Machine-learning estimates, not calculations

When a complex of C at an interstitial site and In-site Nb (C_i–Nb_In) in c-indium(III) oxide is calculated with ML-HSE06, the complex binding energy (n-type limit, EF = Ec, energy cost of separating the pair) is 1.01 eV.
We ran ML-estimated HSE06 on a complex of Si-site Se and Si-site Be (SeSi–BeSi) in 3C-silicon carbide (space group F-43m) and found that its complex binding energy (Be_Si[2−] + Se_Si[2+] ⇌ (Be_Si-Se_Si)[0], energy cost of separating the pair) is 1.98 eV.
When a complex of Cl at an interstitial site and Sc-site Mg (Cl_i–Mg_Sc) in cubic scandia is calculated with estimated HSE06, the complex binding energy (Mg_Sc[−] + Cl_i[−] ⇌ (Mg_Sc-Cl_i)[2−], energy cost of separating the pair) is 0.2 eV.
We ran estimated HSE06 on a complex of Hf-site Sn and Hf-site Li (SnHf–LiHf) in monoclinic hafnia and found that its complex binding energy (neutral pair from neutral constituents, energy cost of separating the pair) is 0.25 eV.
When Na on Zr's site next to Na on Zr's site in monoclinic ZrO2 (space group P21/c) is calculated with ML-estimated HSE06, the complex binding energy (Fermi level at the host's own trapped hole's level, energy cost of separating the pair) is 0.11 eV.
We ran ML-estimated HSE06 on a complex of La at a substitutional site and B at a substitutional site (LaSi–BSi) in silicon-I and found that its complex binding energy (EF = Ev + Eg/2, energy cost of separating the pair) is 0.96 eV.
We ran ML-predicted HSE06 on a complex of vanadium at an interstitial site and the O vacancy in argutite (germania) and found that its complex binding energy (V_O[0] + vanadium_i[0] ⇌ (V_O-vanadium_i)[0], energy cost of separating the pair) is 1.77 eV.
We ran ML-HSE06 on Ta on Ce's site next to a vacancy of O in ceria (CeO2) (space group Fm-3m) and found that its complex binding energy (neutral pair from neutral constituents, energy cost of separating the pair) is 0.38 eV.
When Cl on S's site next to O on S's site in 2H-MoS2 (space group P63/mmc) is calculated with ML-HSE06, the complex binding energy (EF = Ev + Eg/2, energy cost of separating the pair) is 0.16 eV.
We ran ML-HSE06 on a complex of Ga-site Mn and As-site F (MnGa–FAs) in CuAu-I ordered In0.5Ga0.5As (compositionally ordered alloy) and found that its complex binding energy (F_As[2+] + Mn_Ga[−] ⇌ (F_As-Mn_Ga)[+], energy cost of separating the pair) is 1.11 eV.
When interstitial Cl next to interstitial Fe in α-Al2O3 (space group R-3c) is calculated with surrogate HSE06, the complex binding energy (Cl_i[+] + Fe_i[3+] ⇌ (Cl_i-Fe_i)[4+], energy cost of separating the pair) is -0.76 eV.
We ran ML-predicted HSE06 on Cd on Hf's site next to N on O's site in HfZrO4 (space group Pc) (an ordered alloy) and found that its complex binding energy (Fermi level at the host's own trapped hole's level, energy cost of separating the pair) is 2.17 eV.
We ran surrogate HSE06 on Li on Zn's site next to P on O's site in wurtzite ZnO (space group P63mc) and found that its complex binding energy (p-type limit, EF = Ev, energy cost of separating the pair) is 4.21 eV.
We ran ML-estimated HSE06 on Mg on In's site next to Mo on In's site in zinc-blende InP (space group F-43m) and found that its complex binding energy (Mg_In[−] + Mo_In[2+] ⇌ (Mg_In-Mo_In)[+], energy cost of separating the pair) is 0.54 eV.
When a complex of Si-site Mg and O-site I (MgSi–IO) in hafnium silicate (space group I41/amd) is calculated with estimated HSE06, the complex binding energy (I_O[+] + Mg_Si[2−] ⇌ (I_O-Mg_Si)[−], energy cost of separating the pair) is 1.69 eV.
We ran ML-HSE06 on a complex of H at an interstitial site and Cl at an interstitial site (H_i–Cl_i) in carbon (space group Fd-3m) and found that its complex binding energy (neutral pair from neutral constituents, energy cost of separating the pair) is 2.97 eV.
We ran ML-estimated HSE06 on Y on Zn's site next to Zr on Zn's site in ZnTe (space group F-43m) and found that its complex binding energy (Y_Zn[+] + Zr_Zn[0] ⇌ (Y_Zn-Zr_Zn)[+], energy cost of separating the pair) is 0.2 eV.
We ran ML-HSE06 on a complex of In-site Mg and Ga-site Lu (MgIn–LuGa) in IGZO (space group P2/m) (compositionally ordered alloy) and found that its complex binding energy (neutral pair from neutral constituents, energy cost of separating the pair) is 0.17 eV.
When a complex of Ga-site Si and Ga-site Re (SiGa–ReGa) in zinc-blende gallium arsenide (space group F-43m) is calculated with ML-estimated HSE06, the complex binding energy (Re_Ga[0] + Si_Ga[+] ⇌ (Re_Ga-Si_Ga)[+], energy cost of separating the pair) is 0.08 eV.
When B on Si's site next to Lu on Ge's site in zinc-blende SiGe (space group F-43m) (an ordered alloy) is calculated with ML-estimated HSE06, the complex binding energy (B_Si[−] + Lu_Ge[0] ⇌ (B_Si-Lu_Ge)[−], energy cost of separating the pair) is 0.45 eV.
When Hf on Ga's site next to interstitial Cu in β-Ga2O3 (space group C2/m) is calculated with estimated HSE06, the complex binding energy (Hf_Ga[+] + Cu_i[−] ⇌ (Hf_Ga-Cu_i)[0], energy cost of separating the pair) is 0.86 eV.
When a complex of B-site La and B-site Ge (LaB–GeB) in h-boron nitride is calculated with surrogate HSE06, the complex binding energy (Ge_B[−] + La_B[0] ⇌ (Ge_B-La_B)[−], energy cost of separating the pair) is 0.71 eV.
When a complex of C at an interstitial site and Mg-site Zn (C_i–Zn_Mg) in periclase (magnesium oxide) is calculated with ML-HSE06, the complex binding energy (Zn_Mg[0] + C_i[2−] ⇌ (Zn_Mg-C_i)[2−], energy cost of separating the pair) is 0.82 eV.
When a complex of La-site Y and La-site B (YLa–BLa) in A-type lanthana is calculated with estimated HSE06, the complex binding energy (B_La[0] + Y_La[0] ⇌ (B_La-Y_La)[0], energy cost of separating the pair) is 0.22 eV.
When a complex of Ga-site C and Ga-site Al (CGa–AlGa) in cubic gallium phosphide is calculated with ML-estimated HSE06, the complex binding energy (Al_Ga[0] + C_Ga[−] ⇌ (Al_Ga-C_Ga)[−], energy cost of separating the pair) is 0.16 eV.
When Al on Cd's site next to In on Cd's site in zinc-blende CdTe (space group F-43m) is calculated with ML-HSE06, the complex binding energy (p-type limit, EF = Ev, energy cost of separating the pair) is -0.21 eV.
We ran estimated HSE06 on a complex of W-site Si and W-site Ga (SiW–GaW) in 2H-tungsten diselenide and found that its complex binding energy (Ga_W[−] + Si_W[0] ⇌ (Ga_W-Si_W)[−], energy cost of separating the pair) is 0.27 eV.
We ran ML-estimated HSE06 on a complex of Ga-site Zr and N-site As (ZrGa–AsN) in wurtzite gallium nitride and found that its complex binding energy (neutral pair from neutral constituents, energy cost of separating the pair) is -0.14 eV.
When a complex of the O self-interstitial and F at an interstitial site (O_i–F_i) in low quartz (silica) is calculated with surrogate HSE06, the complex binding energy (F_i[0] + O_i[+] ⇌ (F_i-O_i)[+], energy cost of separating the pair) is 1.4 eV.
When a complex of Al-site In and La-site C (InAl–CLa) in rhombohedral LAO (space group R-3c) is calculated with ML-HSE06, the complex binding energy (C_La[5−] + In_Al[0] ⇌ (C_La-In_Al)[5−], energy cost of separating the pair) is 0.6 eV.
We ran ML-estimated HSE06 on a complex of C at an interstitial site and the Al vacancy (C_i–V_Al) in 2H-aluminum nitride and found that its complex binding energy (V_Al[2−] + C_i[+] ⇌ (V_Al-C_i)[−], energy cost of separating the pair) is 5.17 eV.
We ran ML-predicted HSE06 on Te on O's site next to interstitial Ni in Cu2O (space group Pn-3m) and found that its complex binding energy (EF = Ev + Eg/2, energy cost of separating the pair) is 0.3 eV.